Approximate values from a learned model for known or invented materials (not calculations):

Compound; Functional; Remark; Vt shift [V]
a-SiO2/(Ga,Tl)Ox/a-HfO2 (Ga:Tl = 75:25 in the interlayer); ML-r2SCAN; "a learned potential made the glass; this method failed a lab check; the HfO2 is largely crystalline"; -0.350
amorphous SiO2/HfO2 with an oxide layer of 75% Eu and 25% Gd; ML-r2SCAN; "a learned potential made the glass; this method failed a lab check; the HfO2 is largely crystalline"; -0.423
a-SiO2/(Tb,Mg)Ox/a-HfO2 (Tb:Mg = 75:25 in the interlayer); ML-r2SCAN; "a learned potential made the glass; this method failed a lab check; the HfO2 is largely crystalline"; -0.408
a-SiO2/(B,Yb)Ox/a-HfO2 (B:Yb = 50:50 in the interlayer); ML-r2SCAN; "a learned potential made the glass; this method failed a lab check; the HfO2 is largely crystalline"; -0.196
amorphous SiO2/HfO2 with an oxide layer of 75% Dy and 25% B; ML-r2SCAN; "a learned potential made the glass; this method failed a lab check; the HfO2 is largely crystalline"; -0.310
a-SiO2/(Ba,Tc)Ox/a-HfO2 (Ba:Tc = 75:25 in the interlayer); ML-r2SCAN; "a learned potential made the glass; this method failed a lab check; the HfO2 is largely crystalline"; -1.055
a-SiO2/(Ce,Sn)Ox/a-HfO2 (Ce:Sn = 50:50 in the interlayer); ML-r2SCAN; "a learned potential made the glass; this method failed a lab check; the HfO2 is largely crystalline"; -0.310
a-SiO2/(Cs,Sm)Ox/a-HfO2 (Cs:Sm = 75:25 in the interlayer); ML-r2SCAN; "a learned potential made the glass; this method failed a lab check; the HfO2 is largely crystalline"; -1.802
amorphous SiO2/HfO2 with an oxide layer of 75% Be and 25% Eu; ML-r2SCAN; "a learned potential made the glass; this method failed a lab check; the HfO2 is largely crystalline"; -0.065
amorphous SiO2/HfO2 with an oxide layer of 50% Gd and 50% Ho; ML-r2SCAN; "a learned potential made the glass; this method failed a lab check; the HfO2 is largely crystalline"; -0.389
amorphous SiO2/HfO2 with an oxide layer of 50% Rb and 50% Zr; ML-r2SCAN; "a learned potential made the glass; this method failed a lab check; the HfO2 is largely crystalline"; -1.154
a-SiO2/(Sc,W)Ox/a-HfO2 (Sc:W = 75:25 in the interlayer); ML-r2SCAN; "a learned potential made the glass; this method failed a lab check; the HfO2 is largely crystalline"; -0.123